Machine-learning estimates, not calculations

cubic tetrairon nitride (100)/orthorhombic bismuth metasilicate (110) by ML-estimated r2SCAN+rVV10 (remark: this method failed a lab check: work of separation) => work of separation 2.29 J m-2
cubic platinum (111)/monoclinic niobium ditelluride (20-1) by ML-estimated r2SCAN+rVV10 => work of separation 1.65 J m-2
cubic tantalum (110)/rhombohedral PtCoO2 (01-12) by ML-estimated r2SCAN+rVV10 => work of separation 4.35 J m-2
tungsten disilicide (110) (molybdenum disilicide type) covered by barium (110) by ML-estimated r2SCAN+rVV10 (remark: this method has passed no lab check, and failed one on pairs that react) => work of separation 1.99 J m-2
tetragonal BaNb7O9 (001)/tetragonal zinc indium telluride (001) by ML-estimated r2SCAN+rVV10 (remark: this method failed a lab check: work of separation) => work of separation 1.07 J m-2
yttrium orthoaluminate (010) (orthorhombic perovskite type) covered by cerium (111) by ML-estimated r2SCAN+rVV10 (remark: this method failed a lab check: a work of adhesion's change between two substrates) => work of separation 2.99 J m-2
Pnma GeSe(100) on I41/amd Mg2NF(101) by ML-estimated r2SCAN+rVV10 => work of separation 0.52 J m-2
tetragonal NbPd3 (001)/tetragonal AlInAs2 (001) [zincblende (100)] by ML-estimated r2SCAN+rVV10 (remark: this method failed a lab check: work of separation) => work of separation 2.27 J m-2
cubic nickel disilicide (110)/cubic sodium fluoride (100) by ML-estimated r2SCAN+rVV10 (remark: this method failed a lab check: work of separation) => work of separation 0.32 J m-2
orthorhombic Ti3B4 (001)/cubic YMg (110) by ML-estimated r2SCAN+rVV10 => work of separation 2.44 J m-2
Fm-3m Rh(111) on Cmcm CaAg(001) by ML-estimated r2SCAN+rVV10 => work of separation 2.82 J m-2
TiSi-terminated pentatitanium trisilicide (0001) (Mn5Si3 type) covered by iron (110) by ML-estimated r2SCAN+rVV10 (remark: this method has passed no lab check, and failed one on pairs that react) => work of separation 4.14 J m-2